Neural-network predictions.

According to ML-r²SCAN+rVV10, Au(111) on Ti-ended Ti2GaC(0001) (211 MAX structure) (remark: this method failed a lab check) has a work of separation of 4.3 J/m².

According to ML-r²SCAN+rVV10, Sc(0001)/PtCoO2(01−12) (remark: this method failed a lab check) has a work of separation of 5.0 J/m².

At the ML-r²SCAN+rVV10 level, Cr(110)/YVO4(100) (remark: this method failed a lab check) shows a work of separation of 1.5 J/m².

At the ML-r²SCAN+rVV10 level, Ag(111)/Al-terminated LiAlO2(101) (remark: this method failed a lab check) shows a work of separation of 0.9 J/m².

According to ML-r²SCAN+rVV10, Sn(100)/BaWO4(101) (remark: this method failed a lab check) has a work of separation of 0.4 J/m².

At the ML-r²SCAN+rVV10 level, Ni(001)/MoB(112) (remark: this method failed a lab check) shows a work of separation of 4.7 J/m².

According to ML-r²SCAN+rVV10, Tl(0001)/Ta3N5(110) (remark: this method failed a lab check) has a work of separation of 0.7 J/m².

According to ML-r²SCAN+rVV10, Cr(110)/MgF2(110) (remark: this method failed a lab check) has a work of separation of 0.8 J/m².

At the ML-r²SCAN+rVV10 level, CuZn(110)/diamond-structured C(111) (remark: this method failed a lab check) shows a work of separation of 1.0 J/m².

According to ML-r²SCAN+rVV10, CuZn(110)/NbO(110) (remark: this method failed a lab check) has a work of separation of 2.6 J/m².

At the ML-r²SCAN+rVV10 level, Au(111)/Y2Si2O7(111) (remark: this method failed a lab check) shows a work of separation of 0.6 J/m².

At the ML-r²SCAN+rVV10 level, Bi(0001)/HfC(001) (remark: this method failed a lab check) shows a work of separation of 0.7 J/m².

At the ML-r²SCAN+rVV10 level, Pd(001)/TaSi2(10−11) (remark: this method failed a lab check) shows a work of separation of 4.5 J/m².

According to ML-r²SCAN+rVV10, In(101)/La-terminated La2SiO5(010) (remark: this method failed a lab check) has a work of separation of 0.6 J/m².

According to ML-r²SCAN+rVV10, Al(111)/NaF(001) (remark: this method failed a lab check) has a work of separation of 0.3 J/m².

According to ML-r²SCAN+rVV10, Na(110)/LaB6(111) (remark: this method failed a lab check) has a work of separation of 0.8 J/m².

According to ML-r²SCAN+rVV10, Ir(001)/BaO-terminated BaSnO3(001) (remark: this method failed a lab check) has a work of separation of 1.0 J/m².

At the ML-r²SCAN+rVV10 level, Pb(111)/MgSiN2(100) (remark: this method failed a lab check) shows a work of separation of 1.0 J/m².

At the ML-r²SCAN+rVV10 level, Pd(001) on TaN(001) (rock salt structure) (remark: this method failed a lab check) shows a work of separation of 3.7 J/m².

At the ML-r²SCAN+rVV10 level, Sn(100)/polar orthorhombic hafnia-structured ZrO2(100) (remark: this method failed a lab check) shows a work of separation of 0.5 J/m².

According to ML-r²SCAN+rVV10, Ni(001)/LiCl(001) (remark: this method failed a lab check) has a work of separation of 0.6 J/m².

According to ML-r²SCAN+rVV10, CuZn(110)/α-silicon nitride-structured Si3N4(10−10) (remark: this method failed a lab check) has a work of separation of 1.9 J/m².

According to ML-r²SCAN+rVV10, Pb(001) on W2B(101) (CuAl2 structure) (remark: this method failed a lab check) has a work of separation of 2.3 J/m².

At the ML-r²SCAN+rVV10 level, Mo(110)/SrSnO3(001) (remark: this method failed a lab check) shows a work of separation of 3.1 J/m².

According to ML-r²SCAN+rVV10, Na(110)/Sn-terminated CaSnO3(010) (remark: this method failed a lab check) has a work of separation of 1.6 J/m².

According to ML-r²SCAN+rVV10, Pt3Sn(111) on Ti2N(111) (anti-rutile structure) (remark: this method failed a lab check) has a work of separation of 3.4 J/m².

According to ML-r²SCAN+rVV10, TiN(001)/PbO(001) (remark: this method failed a lab check) has a work of separation of 0.4 J/m².

At the ML-r²SCAN+rVV10 level, Sb(0001) on W-ended W2B(001) (CuAl2 structure) (remark: this method failed a lab check) shows a work of separation of 2.1 J/m².

According to ML-r²SCAN+rVV10, Tl(0001) on MoO2(100) (tugarinovite structure) (remark: this method failed a lab check) has a work of separation of 0.8 J/m².

According to ML-r²SCAN+rVV10, Sr(001)/AlF3(10−10) (remark: this method failed a lab check) has a work of separation of 1.0 J/m².

At the ML-r²SCAN+rVV10 level, Cr(110)/La-terminated La2SiO5(010) (remark: this method failed a lab check) shows a work of separation of 1.4 J/m².

According to ML-r²SCAN+rVV10, Ir(001)/NbO(110) (remark: this method failed a lab check) has a work of separation of 4.5 J/m².